Machine-learning estimates, not calculations

[surrogate r²SCAN+rVV10] Pm-3n V3Si(100) on R-3m YOF(0001) (remark: this method failed a lab check: work of separation): separation work = 0.78 J/m²
[surrogate r²SCAN+rVV10] In(101) on Re-ended ReB2(0001) (rhenium diboride structure) (remark: this method has passed no lab check, and failed one on pairs that react): ideal work of separation (W_sep) = 2.86 J/m²